Surrogate-model predictions

We ran ML-estimated r2SCAN+rVV10 on Pb(111) on a Sr-terminated SrHfO₃(101) substrate (remark: this method failed a lab check: a work of adhesion's change between two substrates) and found that its ideal work of separation (W_sep) is 0.5 J m⁻².

We ran ML-estimated r2SCAN+rVV10 on cubic K₂Pt(110) covered by orthorhombic ScGe(001) (remark: this method failed a lab check: work of separation) and found that its separation work is 1.4 J m⁻².